Predictions of a model fitted to DFT for known or invented materials (not first-principles results)

We ran ML-r2SCAN+rVV10 on a Na(110) [Im-3m]/ScNiSb(110) [F-43m] junction (remark: this method failed a lab check) and found that its W_sep is 1.08 J/m².
We ran ML-r2SCAN+rVV10 on a Si2CN4(100) [Aea2]/GeSb2Te4(0001) [R-3m] junction (remark: this method failed a lab check) and found that its W_sep is 0.32 J/m².